Estimated by a model fitted to DFT

When Ge on interstitial sites carrying total charge +2 in ZnS (zinc-blende) is calculated with ML-predicted r2SCAN, the hopping barrier for long-range diffusion is 0.84 eV.

We ran surrogate HSE06 on the +3 state of the interstitial Al atom in MoS2 (bulk 2H) and found that its migration barrier is 1.26 eV.

We ran ML-predicted r2SCAN on interstitial Br carrying total charge +1 in YF3 (space group Pnma) (orthorhombic) and found that its kinetic barrier to long-range diffusion is 0.94 eV.

When C-site Sr with an adjacent C vacancy in charge state -4 in 3C-SiC is calculated with estimated HSE06, the migration energy is 4.92 eV.